BiAlO₃/PbSnO₃, (001) orientation, at the in-plane lattice constant of SrTiO₃ by an ML model of a dielectric-dependent hybrid with spin–orbit coupling (remark: this method failed a lab check) → valence band lineup (BiAlO₃ measured from PbSnO₃) 0.05 eV
Sb₃AsTe₆ in C2, monoclinic by ML-r2SCAN+rVV10 → effective mass (holes) 0.238 m0